Estimates, from a fitted model

# ML-estimated energy gap [electron-volts]; ML-estimated average volume per atom [Å³]
PdBi₂Cu₄K₄Se₁₆, 0.83, 26.1
CdTe₀.₈P₀.₂Se₃, 1.69, 27.9
TiCa₃Sb₂Se₈, 0.86, 25.9
WS1.97Se0.03 (P63/mmc), 2.02, 17.78
Sr2ZnTe0.75W0.25O6, 3.96, 12.54
BiFe₂HO₅, 1.91, 11.41
Ge₂SSm₀.₀₅B₀.₉₅, 1.26, 18.70
Ga2SiPb0.7Sn0.3Se6, 2.06, 25.9
Mo₀.₉Ti₀.₁Se₂, 1.26, 20.1
Ga₃DyS₆, 2.77, 21.5
Zn₁.₀₃Cu₁.₇₉₁Ag₀.₁₉₉Sn₀.₉₉Se₄, 1.00, 23.2
BaZrSe₂ (#187), 0.62, 25.6
In₀.₀₅Al₀.₉₅Sb, 1.64, 29.2
Sb₁₁Cu₂O₃₀, 2.81, 11.55
LiTm₀.₄Dy₀.₆Se₂, 2.68, 23.0
Na4TiO4, 4.20, 13.98
Cs2AgSb, 1.38, 41.0
GdAs₄HO₁₂, 4.95, 12.87
SbCaVO5, 1.81, 13.09
InBF₃.₆I₀.₄, 4.38, 18.46
Si₂Se, 1.10, 22.2
Sr₂Sb₂N₃O₂, 2.32, 16.78
Al0.6In1.4Se3, 2.18, 27.3
C6Cl2.9F0.1O2, 2.44, 16.00
Ca2Yb6Tl4Mo3O23, 2.95, 14.65
InNi₀.₀₈C₇.₉₂NO₈, 3.34, 15.15
HgICl, 3.11, 34.1
ZnIn₂Se₂.₈₂Te₁.₁₈, 1.73, 28.6
Na₄MgGe₂O₆, 4.56, 13.39
In₆Si₉P₃N₂₃, 3.70, 11.88
TiNa₄H₃₂S₄O₁₆, 3.44, 10.12
La₀.₀₂Ce₀.₉₈O₂, 3.23, 13.32